Estimates for ideal, clean interfaces

Calculations on the cubic NdMg₂ (100)/hexagonal tungsten mononitride (101̄2) interface with estimated r2SCAN+rVV10 yield a work of separation of 3.3 J m-2.
With estimated r2SCAN+rVV10, we obtain for the orthorhombic TaNi₃ (001)/trigonal platinum ditelluride (0001) interface a work of separation of 1.9 J m-2.
With estimated r2SCAN+rVV10, we obtain for the cubic lead (100)/tetragonal Ta₃B₂ (111) interface a work of separation of 2.3 J m-2.
Calculations on Pnma IrSi(010) on I4/mcm CoSn2(101) with estimated r2SCAN+rVV10 yield a work of separation of 2.5 J m-2.
Calculations on the cubic Pd₃Sn (111)/cubic silver (111) interface with estimated r2SCAN+rVV10 yield a work of separation of 2.6 J m-2.
Calculations on Cu(001) on TaN-ended TaN(11−21) (ε-TaN structure) with estimated r2SCAN+rVV10 (remark: this method has passed no lab check, and failed one on pairs that react) yield a work of separation of 2.7 J m-2.
Calculations on the cubic beryllium selenide (111)A/hexagonal zinc sulfide (101̄0) [4H polytype] interface with estimated r2SCAN+rVV10 yield a work of separation of 0.7 J m-2.
Calculations on the cubic silver oxide (100)/hexagonal InGaO₃ (101̄2) interface with estimated r2SCAN+rVV10 yield a work of separation of 1.3 J m-2.
Calculations on I4/mcm Mo2B(001) on Pm-3m ErMg(110) with estimated r2SCAN+rVV10 yield a work of separation of 3.5 J m-2.
Calculations on the tetragonal Nb₅Ge₃ (101)/orthorhombic bismuth tantalate (010) interface with estimated r2SCAN+rVV10 (remark: this method failed a lab check: work of separation) yield a work of separation of 2.2 J m-2.
Calculations on the cubic TbMg (110)/tetragonal strontium hydride chloride (001) interface with estimated r2SCAN+rVV10 (remark: this method failed a lab check: work of separation) yield a work of separation of 0.5 J m-2.
Calculations on the rhombohedral calcium stannate (101̄4)/cubic magnesium aluminate (110) interface with estimated r2SCAN+rVV10 yield a work of separation of 2.1 J m-2.
With estimated r2SCAN+rVV10, we obtain for the cubic titanium carbide (100)/orthorhombic Ag₃Sn (021) interface a work of separation of 1.6 J m-2.
With estimated r2SCAN+rVV10, we obtain for Fm-3m Al(110) on Fm-3m Ca(110) a work of separation of 1.7 J m-2.
Calculations on the tetragonal hafnium dihydride (112)/rhombohedral RbYS₂ (101̄1) interface with estimated r2SCAN+rVV10 (remark: this method failed a lab check: work of separation) yield a work of separation of 0.9 J m-2.
With estimated r2SCAN+rVV10, we obtain for P63/mmc TiSe(10-10) on Pnma GaO2H(100) (remark: this method failed a lab check: work of separation) a work of separation of 0.2 J m-2.